Surrogate-model predictions

hexagonal Hf (0001) on a δ-NbN (100) substrate was studied in ML-estimated r2SCAN+rVV10, where its work of interfacial separation equals 3.9 J m⁻².
C15 HfMo2 (111) on a trigonal CaO2H2 (0001) substrate was studied in ML-estimated r2SCAN+rVV10 (remark: this method failed a lab check: work of separation), where its work of interfacial separation equals 1.4 J m⁻².
cubic LaPb3 (111) on a cubic SnF3 (111) substrate was studied in ML-estimated r2SCAN+rVV10 (remark: this method failed a lab check: work of separation), where its work of interfacial separation equals 0.7 J m⁻².
fcc Rh (111) on a hexagonal Sr (10-11) substrate was studied in ML-estimated r2SCAN+rVV10, where its work of interfacial separation equals 2.7 J m⁻².